Estimates from a network trained on simulations for possibly hypothetical materials (not simulated directly)

With ML-r²SCAN+rVV10, we obtain for a-Zn₀.₇Ti₀.₃O₁.₃ (remark: a learned potential made the glass) a formation energy of -2.2 eV/atom.
With an ML model of a dielectric-dependent hybrid with spin–orbit coupling, we obtain for the β-(Al₀.₆₂₅Ga₀.₃₇₅)₂O₃–β-(Al₀.₂₅Ga₀.₇₅)₂O₃ heterointerface grown on β-Ga₂O₃(001) (remark: this method failed a lab check) a hole barrier from the first layer into the second of -0.2 eV.
With ML-r²SCAN, we obtain for InP(001) with an Y₃Si₅ overlayer an interface energy of -0.1 J/m².
With ML-r²SCAN, we obtain for CaAcOsO₆ [R3] a bulk modulus of 94 GPa.
With ML-r²SCAN, we obtain for Ba2B10O17 [P-1] a bulk modulus of 57 GPa.
With ML-RPBE, we obtain for the (110) surface of BaRu2Ge2B [P4/mmm] an adsorption energy of CO by RPBE of -1.6 eV.
Calculations on Na₂La₃CuB₄O₁₂ [Cmm2] with ML-r²SCAN yield an electronic permittivity of 3.5.
Calculations on Ba4In2SiSnPd12 [R-3m] with ML-r²SCAN yield a resistivity at 300 K of 44 μΩ cm.